# Values estimated by a neural network

ordered Rb3Mo0.75W0.25N3 in Cmcm, (0 2 1)-oriented surface by ML-r2SCAN -> surface energy γ 0.40 J m-2
LiNaHg2CdTe4 in P-42m, (100) surface by ML-r2SCAN+rVV10 -> surface energy γ 0.31 J m-2
Sr2FeGaSnO3 in P4/nmm, (102) surface by ML-r2SCAN -> surface energy γ 0.76 J m-2
As4Ge5Te in Immm, (1 1 2)-oriented surface by ML-r2SCAN+rVV10 -> surface energy γ 0.48 J m-2
Sn2Sr in Fd-3m, (3 3 1)-oriented surface by ML-r2SCAN -> surface energy γ 0.50 J m-2
CCo2MgMn in P4/mmm, (1 0 0)-oriented surface by ML-r2SCAN -> surface energy γ 1.90 J m-2
Be4Fe6ThY in P6/mmm, (20-21)-oriented surface by ML-r2SCAN -> surface energy γ 2.04 J m-2
AgBaO3 in Pccn, (1 1 0)-oriented surface by ML-r2SCAN -> surface energy γ 0.57 J m-2
Se6Ti3Tl2 in C2/m, (3 1 -2)-oriented surface by ML-r2SCAN -> surface energy γ 0.25 J m-2
F5LaNi in I-4, (1 1 0)-oriented surface by ML-r2SCAN+U -> surface energy γ 0.59 J m-2
Ti2WSi in Fm-3m, (100) surface by ML-r2SCAN -> surface energy γ 2.14 J m-2
CaSe2Zn in Pmn21, (1 2 1)-oriented surface by ML-r2SCAN+rVV10 -> surface energy γ 0.57 J m-2
Co2Ni3In in P4mm, (110) surface by ML-r2SCAN -> surface energy γ 1.61 J m-2
Cu10Zn3Cd2Ca5S20 in C2, (31-2) surface by ML-r2SCAN -> surface energy γ 0.51 J m-2
Al2C3V5 in R-3m, (01-18)-oriented surface by ML-PBEsol -> surface energy γ 2.58 J m-2
Pt2O in Pbcn, (101) surface by ML-r2SCAN -> surface energy γ 1.01 J m-2